Surrogate-model predictions

Calculations on Cu15Si4(100) [I-43d] on an InTe(100) [Fm-3m] substrate with ML-r2SCAN+rVV10 yield a work of interfacial separation of 1.32 J m⁻².
Calculations on NiMnSb(100) [F-43m] on a WSi2(001) [I4/mmm] substrate with ML-r2SCAN+rVV10 yield a work of interfacial separation of 3.33 J m⁻².
Calculations on Ag3Sn(100) [Pmmn] on an AlB2(0001) [P6/mmm] substrate with ML-r2SCAN+rVV10 yield a work of interfacial separation of 2.03 J m⁻².
With ML-r2SCAN+rVV10, we obtain for V(110) on Ca-ended CaSnO3(010) (orthorhombic perovskite structure) (remark: this method failed a lab check: a work of adhesion's change between two substrates) a work of separation (WoS) of 1.82 J m⁻².
Calculations on Ni(001)/fluorite-type CdF2(110) with ML-r2SCAN+rVV10 (remark: this method failed a lab check: a work of adhesion's change between two substrates) yield a work of separation (WoS) of 1.36 J m⁻².
With ML-r2SCAN+rVV10, we obtain for Pnma Co2Si(100) on C2/c Cu6Sn5(001) a work of interfacial separation of 3.41 J m⁻².
Calculations on CoAl(110)/antifluorite-type Na2O(111) with ML-r2SCAN+rVV10 (remark: this method failed a lab check: a work of adhesion's change between two substrates) yield a work of separation (WoS) of 0.6 J m⁻².
Calculations on CaSc2O4(001) [Pnma] on an YOF(0001) [R-3m] substrate with ML-r2SCAN+rVV10 yield a work of interfacial separation of 1.04 J m⁻².